ML estimates for known or invented materials (not first-principles results)

[ML-DFT-r2SCAN] amorphous Si0.49Mg0.28Al0.16Y0.07O1.01N0.39 (remark: a learned potential made the glass): formation energy per atom (ΔE_f) = -2.5 eV per atom
[ML-DFT-r2SCAN] ScTaCo2SSb (space group I-4): elastic shear modulus = 80 GPa
[ML-DFT-HSE06] BaMgZnP2 (space group Pnma): optical dielectric constant = 9
[ML-r2SCAN+rVV10 with HSE06 band edges] tetragonal MoSi2 (001) contact on tetragonal MgF2 (110) (remark: this method failed a lab check): n-type Schottky barrier height = 2.6 eV
[ML-r2SCAN+rVV10] amorphous Ta2O5-Bi2O3-Lu2O3 (41 mol% Bi2O3 and 14 mol% Lu2O3, balance Ta2O5) (remark: a learned potential made the glass): E-modulus = 71 GPa
[ML-DFT-r2SCAN] amorphous SiO2/HfO2 with an oxide layer of 75% Rb and 25% Ca (remark: a learned potential made the glass; this method failed a lab check; the HfO2 is largely crystalline): Vth change = -1.92 V
[ML-RPBE] (11-1) KAgCO3 surface (space group P-1): E_ad of Cl using RPBE = 0.4 eV
[ML-r2SCAN with HSE06 band edges] BaMgO2 (space group Cmcm), fluorine on the oxygen site (F_O), at the allowed chemical potentials that minimize its formation energy (remark: further charges may be stable): defect formation energy with E_F halfway between the VBM and CBM = -0.7 eV
[ML-DFT-r2SCAN] Hf3GaCu4Ni2Ge7 (space group Imm2): estimated energy gap = 0.0 eV
[ML-DFT-r2SCAN] Ir5Ga2Sn2 (space group C2/m): estimated energy gap = 0.0 eV
[ML-DFT-r2SCAN] Ba2YInSe5 (space group Cmc2_1): hole effective mass = 1.1 m_e
[ML-DFT-r2SCAN] crystalline NbCoN2 deposited on Al2O3 (remark: a learned potential made the glass; this method failed a lab check): effective gate work function φ_m,eff = 3.8 eV
[an ML model of a learned potential] amorphous Ta2O5-Al2O3-Sc2O3 (14 mol% Al2O3 and 12 mol% Sc2O3, balance Ta2O5): mass density = 6.1 g/cm3
[ML-DFT-r2SCAN] NbO(AsO4) (space group P4_12_12): ε_elec from r2SCAN = 3.9
[ML-HSE06 + spin-orbit coupling] interface of Zn0.375Mg0.625S0.5625Te0.4375 with In0.8125Ga0.1875As0.625P0.375 on a (001) In0.625Al0.375As substrate (remark: this method failed a lab check): CBM of the second layer relative to the first layer = -1.1 eV
[ML-r2SCAN+rVV10] monolayer arsenene/Sn (100): unrelaxed W_sep = 0.4 J/m2
[ML-r2SCAN with HSE06 band edges] Zn2TaP3 (space group Cmc21), P vacancy (remark: further charges may be stable): trap level E_t − E_v (+/0) = 0.9 eV
[ML-r2SCAN+rVV10] hexagonal YGa2 (10-11)/rhombohedral Al2O3 (01-12) (remark: this method failed a lab check): separation work = 1.1 J/m2
[ML-r2SCAN+U] Nd2CrVO8 (space group F222): elastic shear modulus = 42 GPa
[ML-DFT-r2SCAN] Cr (space group I-43m), dilute Hf solute: solution enthalpy referenced to the pure solute element = 1.1 eV
[ML-DFT-HSE06] Nb2O5 (space group Cc): optical dielectric constant = 4.9
[ML-vdW-DF3-opt2] SnW2O8 (space group C2): E_f = -2.0 eV per atom
[ML-DFT-r2SCAN] MgSn2O5 (space group Cc): hole effective mass = 4 m_e
[ML-r2SCAN+rVV10] Cu2Hg2Be3SiTe8 (space group C2), (201) surface: ionisation energy = 5.1 eV
[ML-r2SCAN+rVV10] hexagonal La (0001)/orthorhombic Ba3P4 (110) (remark: this method failed a lab check): separation work = 1.5 J/m2
[ML-r2SCAN+U and HSE06] CeVSbO6 (space group P-31c): optical dielectric constant = 5.0
[ML-r2SCAN+rVV10] amorphous Si0.93Ca0.07O0.28N1.1 (remark: a learned potential made the glass): E-modulus = 206 GPa
[ML-DFT-r2SCAN] Mg4MnZn3Rh4Au4 (space group P-42_1m): plasma frequency = 4.2 eV
[ML-r2SCAN with HSE06 band edges] CaCd7O8 (space group P3m1), fluorine on the oxygen site (F_O) (remark: further charges may be stable): trap level E_t − E_v (+/0) = 1.5 eV
[ML-r2SCAN and r2SCAN+rVV10] Ag3NbSe2O2 (space group Cmm2): low-frequency dielectric constant = 8
[ML-DFT-r2SCAN] Y2Co2Ga (space group Cmmm): estimated energy gap = 0.0 eV
[ML-DFT-r2SCAN] amorphous Ni31Cu46B23 (remark: a learned potential made the glass; the modulus is about 15% above a fully relaxed glass's): E-modulus = 117 GPa